Estimates, from a fitted model

Columns: ML-estimated bulk modulus K [GPa]; ML-estimated mean atomic volume [Å³]; ML-estimated enthalpy of formation ΔH_f [eV per atom]; ML-estimated polycrystalline shear modulus [GPa]
trigonal Au₀.₁Pd₀.₉Te₂ [No. 164] | 63, 24.1, -0.29, 26
Nd2Ti4O11 [C2/c] | 155, 12.12, -3.50, 70
As₃PPb₂S₆ | 29.7, 24.1, -0.35, 15
TiAl12 | 81, 17.05, -0.15, 43
Rb₃GaH₆ | 13.2, 19.24, -0.27, 9
In₃S | 42.4, 24.8, -0.33, 16
WTe | 42.9, 23.2, -0.08, 23
ScGa2Pt | 125, 16.63, -0.90, 59
LaNi0.336Zr0.504Bi2.04 | 67, 28.3, -0.84, 30
Se₃S | 13.8, 26.6, -0.01, 9
tetragonal PbSmO₂Br [No. 139] | 56, 20.3, -2.45, 25
AlV | 134, 14.58, -0.26, 73
tetragonal GeBiNO₂ [No. 139] | 107, 14.19, -0.96, 57
Mg₀.₈Cr₂.₂O₄ | 198, 10.18, -2.60, 90
Ca₀.₉₉Gd₀.₀₁F₂.₀₁₂₂ | 84, 13.61, -4.27, 43
Be12O | 131, 8.07, -0.30, 130
O₇Ru₂Sr₂ | 145, 12.70, -1.96, 62
Ti₃Si₀.₅Sn₀.₅C₂ | 169, 12.65, -0.87, 130
Na₂MnH₄Cd₀.₂S₁.₈O₁₀ | 41.3, 10.46, -1.66, 22
La₂CdSe₄ | 60, 27.9, -1.81, 22
PdC₂ | 136, 10.98, 0.34, 59
K₀.₉₉Na₀.₀₁ | 3.32, 74.4, -0.01, 0.9
hexagonal ScCuAl [No. 194] | 99, 16.65, -0.49, 55
NaMn2Nb2Se2O12 | 66, 13.65, -2.03, 35